These calculated values have been blurred a little, so none is exact.

Density functional theory with approximate r2SCAN puts the monovacancy formation energy for vacancy-assisted diffusion of substitutional Zr on Pt sites in Pt (platinum) at about 0.40 eV.
The solute partitioning energy from silicon into Si₀.₇₅Ge₀.₂₅ obtained with approximate HSE06 for the bromine interstitial defect at the interface formed by Si₀.₇₅Ge₀.₂₅ on the (110) face of silicon (1.19×10¹⁴/cm²) (remark: another sort of site lies lower; the alloy is an ordered stand-in) is about -0.05 eV.
Modelling C migration by the interstitial mechanism in HfSiO4 (I41/amd, zircon-type, charge +4) with approximate HSE06, one finds that the migration energy (E_m) parallel to [0 0 1] is 1.8 eV.
If you need the complex binding energy (neutral defects, > 0 is attractive) for Zn substituting for Ga next to Si substituting for Ga in GaP (gallium monophosphide), approximate HSE06 gives about 2.92 eV.
With exchange and correlation described by approximate HSE06, the metastable transition level ε(+/0) measured from the VBM for a vacancy of Si next to interstitial O in β-Si3N4 (P63/m) (remark: v_Si–O_i(0) can rearrange into a lower defect; v_Si–O_i can rearrange into a lower defect) is about 0.46 eV.
Evaluating the monovacancy formation energy for vacancy-assisted diffusion of substitutional Ti on Nb sites in Nb (columbium) with approximate r2SCAN gives 2.73 eV.
With the approximate r2SCAN functional, the energy on the substitutional site in the interior of Si relative to the main interface site for Tl substituting for Ge or Si at the Si/Si₀.₇₅Ge₀.₂₅(001) interface (1.66×10¹⁴/cm²) (remark: the alloy is an ordered stand-in) works out to 0.10 eV.
Method: approximate r2SCAN; property: E_rel (lowest found at r = 5.39 Å, q = +3, zero at the nearest pair); structure: an O-site vacancy next to Hf substituting for La in A-lanthanum sesquioxide; value: 0.22 eV.
The table lists the approximate HSE06 transition level ε(0/-) measured down from the CBM for O substituting for N next to C substituting for Si in β-trisilicon tetranitride (P6₃/m, no. 176) as 1.43 eV.
